# Properties predicted by machine learning for real and hypothetical materials (not first-principles results)

1. SeF2 in P212121, (001) surface: ML-r²SCAN+D4 valence band maximum below the vacuum level 7.27 eV
2. orthorhombic Ga2Sr2Se5 in Pbca, #61, (001) facet: ML-r²SCAN+rVV10 valence band maximum below the vacuum level 5.05 eV
3. tetragonal VCu2NaSe4 in P-42m, #111, (102) facet: ML-r2SCAN valence band maximum below the vacuum level 4.67 eV
4. tetragonal HfHgP2 in I-42d, #122, (100) facet: ML-r²SCAN+rVV10 valence band maximum below the vacuum level 5.32 eV
5. KIrSe2 in R-3m, (01-12) surface: ML-r²SCAN+rVV10 valence band maximum below the vacuum level 3.81 eV
6. monoclinic SnPtO4 in C2/m, #12, (101) facet: ML-r2SCAN valence band maximum below the vacuum level 6.72 eV
7. orthorhombic AlCdAgSe3 in C222_1, #20, (010) facet: ML-r²SCAN+rVV10 valence band maximum below the vacuum level 5.94 eV
8. orthorhombic Al4Si3O12 in I222, #23, (210) facet: ML-r²SCAN+rVV10 valence band maximum below the vacuum level 7.54 eV
9. cubic AcKTe2 in Fd-3m, #227, (100) facet: ML-r²SCAN+rVV10 valence band maximum below the vacuum level 4.80 eV
10. tetragonal Al2Sr2GeS7 in P-42_1m, #113, (201) facet: ML-r2SCAN valence band maximum below the vacuum level 5.81 eV
11. monoclinic MnAlF5 in C2/c, #15, (110) facet: ML-r²SCAN+U valence band maximum below the vacuum level 7.35 eV
12. ZnBi2O4 in Cmce, (010) surface: ML-r2SCAN valence band maximum below the vacuum level 4.84 eV
13. K3Be2CdP3 in P-62m, (10-10) surface: ML-r2SCAN valence band maximum below the vacuum level 2.56 eV
14. monoclinic C5H11KO8S in P2_1, #4, (10-1) facet: ML-r2SCAN valence band maximum below the vacuum level 6.06 eV
15. Cs2SrTe2 in R-3m, (01-18) surface: ML-r2SCAN valence band maximum below the vacuum level 3.60 eV
16. Cs2ZrSnSe4 in P2/m, (111) surface: ML-r²SCAN+rVV10 valence band maximum below the vacuum level 3.44 eV